We used a machine-learned model to estimate what the named method would give for every value below; these are not calculations or measurements. Some random noise has been added.

We report the estimated HSE interstitial binding energy (relative to the existing neutral cluster and a distant neutral interstitial, positive if bound) for a vacancy with three Si on neighbouring lattice sites in Ge after capturing an extra gold atom between lattice sites as 4.77 eV.
Here the binding energy (positive if they attract) (between neutral defects) for Sc_Si–Fe_Si in zinc-blende GeSi (an ordered alloy) is given by estimated HSE as 0.67 eV.
Property: binding energy of the added interstitial; system: the defect in diamond cubic Si (Fd-3m) made by adding the Ag_i defect to the BV cluster (remark: all defects neutral); estimated HSE value: about 4.3 eV.
For the Pt_i defect trapped by the dopant-decorated vacancy In2V in diamond-cubic Ge (Fd3̄m, no. 227) (remark: all defects neutral), we find the estimated HSE stepwise interstitial binding energy to be about 2.74 eV.
Checked the estimated HSE binding energy (positive if they attract) (between neutral defects) for Te on Ge's site next to interstitial Ta in diamond-cubic Ge (Fd-3m) and got about 0.90 eV.
Estimated HSE predicts the incremental binding energy (separate cluster and interstitial minus the combined complex, all neutral) for α-Ge containing one chromium atom in an interstitial position attached to a vacancy whose nearest neighbours include three Sn to be 2.4 eV.
Entry for the vacancy-centred P2V cluster in diamond-cubic Ge (Fd-3m) with one gold atom in an interstitial position attached (remark: all defects neutral): estimated HSE interstitial-to-cluster binding energy = 4.67 eV.
Result for the W_{Si}–Be_{Si} center in silicon-I, estimated HSE level, pairing energy for neutral defects (energy cost of separating the pair): 1.0 eV.
The Eb (energy released on pairing) for neutral defects for Re on Ge's site next to interstitial N in diamond-cubic Ge (Fd-3m), according to estimated HSE, is 2.3 eV.
Result for the (Na$_{\mathrm{Ge}}$–Ti$_{\mathrm{Ge}}$) defect complex in diamond-cubic germanium, estimated HSE level, pairing energy for neutral defects (positive means attraction): about 1.7 eV.
Q: What is the estimated HSE interstitial detachment energy (cost of moving the added interstitial far from the cluster, all species neutral) for interstitial nickel trapped by the dopant-decorated vacancy In4V in diamond cubic elemental silicon? A: 1.2 eV.
For silicon containing the Ag_i defect attached to a vacancy with one Te on neighbouring lattice sites, the incremental binding energy (separate cluster and interstitial minus the combined complex, all neutral) expected from estimated HSE is 3.68 eV.
